{"formula": "Cd1 Cs1 Ho1 Se6 Sr4", "sg": "Pmmn, No. 59", "xc": "ML-r2SCAN and r2SCAN+rVV10", "electronic permittivity": 5.24}
{"formula": "CdSiAs2(110) on a Si(111) substrate", "xc": "ML-r2SCAN+rVV10 with HSE06 band edges", "valence offset (film less substrate) [eV]": -0.29}
{"formula": "Bi4 Cr2 N10 Np1 Th8 (105)", "sg": "I4/mmm, No. 139", "xc": "ML-PBEsol", "surface energy [J/m²]": 1.16}
{"formula": "a-Ge–As–S (24 at.% Ge, 10 at.% As and 66 at.% S)", "xc": "ML-HSE06", "remark": "a learned potential made the glass", "predicted gap without tail states [eV]": 3.02}
{"formula": "a-Ge–Si–Se (8 at.% Ge, 10 at.% Si and 82 at.% Se)", "xc": "ML-r2SCAN+rVV10", "remark": "a learned potential made the glass", "density [g/cm³]": 3.92}
{"formula": "Mg1 Na1 Sr1 (130)", "sg": "Imma, No. 74", "xc": "ML-LDA", "work function [eV]": 2.94}
{"formula": "Mn1 S6 Sn3", "sg": "R-3, No. 148", "xc": "ML-HSE06", "predicted band gap [eV]": 0.00}
{"formula": "TlI(001) on a K2PtCl4(111) substrate, lattice match 2", "xc": "ML-r2SCAN+rVV10 with HSE06 band edges", "valence offset (film less substrate) [eV]": 0.99}
{"formula": "amorphous Si0.9P0.1O1.76N0.2 deposited on Si3Ge", "xc": "ML-r2SCAN with hybrid band edges", "remark": "a learned potential made the glass; this method failed a lab check", "electron barrier [eV]": 3.26}
{"formula": "Co3 Mo1 Ni1 O24 Sn4 W3", "sg": "P-1, No. 2", "xc": "ML-r2SCAN", "hole mass [m_e]": 10.9}
{"formula": "Ce6 Ga8 In8 Sr3 Y3", "sg": "Immm, No. 71", "case": "Vac_Ga^0, Ga-rich", "xc": "ML-r2SCAN", "formation energy [eV]": 1.55}
{"formula": "ZrNi on an InGaP2(001) substrate", "xc": "ML-r2SCAN", "interface energy [J/m²]": -0.74}